Predictions of a model fitted to DFT for possibly hypothetical materials (not calculations):

| Formula | Symmetry | System | Theory | Remark | Result |
|---|---|---|---|---|---|
| Bi9VO16 | P-4 | - | ML-r²SCAN | without LO-TO splitting | top optical phonon 803 cm-1 |
| Au3Bi2S2 | I2_13 | - | ML-r²SCAN | - | phonon-limited resistivity at 300 K 62 μΩ cm |
| Pnma LaLuO3(001) on Pm-3m FeCo(110) | - | - | ML-r²SCAN+rVV10 | this method failed a lab check | work of separation 2.19 J/m² |
| GaN with an a-La0.8Hf0.2O1.6 overlayer | - | - | ML-r²SCAN with hybrid band edges | a learned potential made the glass; this method failed a lab check | electron barrier 1.79 eV |
| rock salt-type TaN (110) with a Fe (110) overlayer | - | - | ML-r²SCAN+rVV10 | this method failed a lab check | work of separation 4.23 J/m² |
| Sb | R-3m | Fe in dilute solid solution | ML-r²SCAN+rVV10 | - | heat of solution from its element 1.74 eV |
| Ag9SbP4(010) surface | Pmm2 | - | ML-r²SCAN+rVV10 | - | surface energy 0.76 J/m2 |
| CoHfTe2 | R-3m | - | ML-r²SCAN | - | plasma frequency 2.13 eV |
| Al0.75Ga0.25P/In0.0625Al0.9375As0.9375Sb0.0625 on GaP(110) | - | - | ML-HSE06+SOC | this method failed a lab check | hole barrier from the first layer into the second -0.87 eV |
| amorphous silicon-arsenic-sulfur (47 at.% Si, 8 at.% As and 45 at.% S) | - | - | ML-r²SCAN+D3 | a learned potential made the glass | formation energy -0.37 eV/atom |
| Cs8AcEu2YO16 | C2 | (001) surface | ML-r²SCAN | - | surface energy 0.21 J/m2 |
| RbAuThS3 | Cmcm | - | ML-r²SCAN | - | electronic permittivity 5.46 |
| BaCeMgCdHgF12 | P-31c | at 300 K | ML-r²SCAN | - | isotopically pure lattice thermal conductivity 1.18 W/(m K) |
| Ba5Al5Sn | P-6m2 | Al_Sn + Sn_Al antisite pair, charge: 0 | ML-r²SCAN | - | energy to exchange two nearby atoms 1.07 eV |
| Co(VO)2(PO4)2 | P2_1/c | - | ML-r²SCAN+U | - | predicted band gap 1.71 eV |
| MgSr3Ru4 | R-3m | (0001) surface | ML-r²SCAN | - | surface energy 0.37 J/m2 |